According to ML-r2SCAN with HSE06 band edges, substitutional vanadium on the antimony site in cubic NbRuSb (space group #216) (in the growth environment that most promotes this defect) (remark: further charges may be stable) has a formation energy ΔE_f with the Fermi level at the center of the bandgap of 2.30 eV. According to ML-r2SCAN with HSE06 band edges, interstitial Sr in Sr2Ta2O7 (space group C2/m) (in the growth that favours it most) (remark: further charges may be stable) has a formation energy ΔE_f with the Fermi level at the center of the bandgap of -0.21 eV. At the ML-r2SCAN with HSE06 band edges level, the point defect H_i in tetragonal YPO4 (yttrium orthophosphate) (space group #141) (in the growth environment that most promotes this defect) (remark: further charges may be stable) shows a formation energy ΔE_f with the Fermi level at the center of the bandgap of 2.18 eV. At the ML model of the study of a defect (r2SCAN+rVV10, against HSE06's band edges) level, the point defect S_C in triclinic C4H4I2 (space group #2) (remark: further charges may be stable) shows an E_form (mid-gap Fermi level, growth conditions favoring the defect) of 0.89 eV. According to ML-r2SCAN with HSE06 band edges, the point defect H_i in tetragonal Zn3BeSe4 (space group #121) (in the growth environment that most promotes this defect) (remark: further charges may be stable) has a formation energy ΔE_f with the Fermi level at the center of the bandgap of 2.28 eV. According to ML-r2SCAN+rVV10 with HSE06 band edges, the point defect Te_Sb in monoclinic ScSbSe3 (space group #11) (in the growth environment that most promotes this defect) (remark: further charges may be stable) has a formation energy ΔE_f with the Fermi level at the center of the bandgap of 0.56 eV. At the ML-r2SCAN+rVV10 with HSE06 band edges level, the point defect Te_Se in orthorhombic MgCd2Se2Te (space group #36) (in the growth environment that most promotes this defect) (remark: further charges may be stable) shows a formation energy ΔE_f with the Fermi level at the center of the bandgap of 0.03 eV. According to ML-r2SCAN+rVV10 with HSE06 band edges, the point defect F_Br in rhombohedral Mg4BrClF6 (space group #166) (in the growth environment that most promotes this defect) (remark: further charges may be stable) has a formation energy ΔE_f with the Fermi level at the center of the bandgap of 0.80 eV.